| crystal | theory | remark | result |
|---|---|---|---|
| P63/mmc MoS2(0001)/F-43m GaP(100) junction | ML-r2SCAN+rVV10 with HSE06 band edges | - | valence band step from GaP to MoS2 -0.6 eV |
| P21/m ZrSe3(001) on I-4 ZnIn2Te4(100) | ML-r2SCAN+rVV10 with HSE06 band edges | - | valence band step from ZnIn2Te4 to ZrSe3 0.2 eV |
| Fm-3m CaTe(100)/Pca21 HfO2(110) junction | ML-r2SCAN+rVV10 with HSE06 band edges | - | valence band step from HfO2 to CaTe 3.4 eV |
| I41/a HfGeO4(001) on Fm-3m BaTe(100) | ML-r2SCAN+rVV10 with HSE06 band edges | - | valence band step from BaTe to HfGeO4 -3.7 eV |
| P63/mmc MoS2(0001)/R-3m RbLuS2(10-11) junction, lattice match 2 | ML-r2SCAN+rVV10 with HSE06 band edges | - | valence band step from RbLuS2 to MoS2 -0.1 eV |
| I4/mmm La2O2Te(103)/P21 Te2O5(001) junction | ML-r2SCAN+rVV10 with HSE06 band edges | - | valence band step from Te2O5 to La2O2Te 2.7 eV |
| Fm-3m SrO(100)/Fm-3m MnSe(100) junction | ML-r2SCAN+rVV10 with HSE06 band edges | - | valence band step from MnSe to SrO -2.8 eV |
| Pm-3m KTaO3(110)/Fm-3m PdF3(100) junction | ML-r2SCAN+rVV10 with HSE06 band edges | - | valence band step from PdF3 to KTaO3 0.0 eV |
| Pnma Cd2GeAs4(001)/P21/c Ba2TiO4(10-1) junction | ML-r2SCAN+rVV10 with HSE06 band edges | - | valence band step from Ba2TiO4 to Cd2GeAs4 2.8 eV |
| C2/c Lu2SiO5(11-1)/I-42d CuGaS2(101) junction | ML-r2SCAN+rVV10 with HSE06 band edges | - | valence band step from CuGaS2 to Lu2SiO5 -2.7 eV |
| P63/mmc GaSe(0001)/I-4 Cu2ZnSnS4(100) junction | ML-r2SCAN+rVV10 with HSE06 band edges | - | valence band step from Cu2ZnSnS4 to GaSe 1.0 eV |
| R-3m Bi2GeTe4(0001)/Pa-3 MgSe2(100) junction | ML-r2SCAN+rVV10 with HSE06 band edges | - | valence band step from MgSe2 to Bi2GeTe4 0.6 eV |
| F-43m SiC(100)/P21/c TaON(100) junction | ML-r2SCAN+rVV10 with HSE06 band edges | - | valence band step from TaON to SiC 1.1 eV |
| P21/c La2SiO5(010) on R-3c Al2O3(0001) | ML-r2SCAN+rVV10 with HSE06 band edges | - | valence band step from Al2O3 to La2SiO5 0.4 eV |
| P3121 BiPO4(10-10)/R-3c Al2O3(01-12) junction | ML-r2SCAN+rVV10 with HSE06 band edges | - | valence band step from Al2O3 to BiPO4 -0.2 eV |
| P63mc BeO(10-10) on I-4 ZnIn2Se4(100) | ML-r2SCAN+rVV10 with HSE06 band edges | - | valence band step from ZnIn2Se4 to BeO -1.6 eV |
| Cmcm InBr(010) on R-3c TeO3(11-20) | ML-r2SCAN+rVV10 with HSE06 band edges | - | valence band step from TeO3 to InBr 3.1 eV |
| R-3m Sr2NI(10-14)/R-3m RbHoS2(0001) junction | ML-r2SCAN+rVV10 with HSE06 band edges | 4f levels left out | valence band step from RbHoS2 to Sr2NI -1.4 eV |
| I4/mmm CsAuCl3(001)/C2/m In2Ge2O7(010) junction | ML-r2SCAN+rVV10 with HSE06 band edges | - | valence band step from In2Ge2O7 to CsAuCl3 1.8 eV |
| F-43m AlP(110)/Cm ScAl3N4(010) [wurtzite (11-20)] junction | ML-r2SCAN+rVV10 with HSE06 band edges | - | valence band step from ScAl3N4 to AlP 1.4 eV |
| P63/mmc K3P(10-10)/R-3m Cs2O(0001) junction | ML-r2SCAN+rVV10 with HSE06 band edges | - | valence band step from Cs2O to K3P 0.6 eV |
| F-43m GaAs(110)/P3121 Te(10-10) junction | ML-r2SCAN+rVV10 with HSE06 band edges | - | valence band step from Te to GaAs -0.3 eV |
| Pm-3m PbTiO3(100)/Fm-3m CsH(100) junction | ML-r2SCAN+rVV10 with HSE06 band edges | - | valence band step from CsH to PbTiO3 -0.4 eV |
| Pa-3 RuSe2(100)/F-43m ScNiSb(100) junction | ML-r2SCAN+rVV10 with HSE06 band edges | - | valence band step from ScNiSb to RuSe2 -1.1 eV |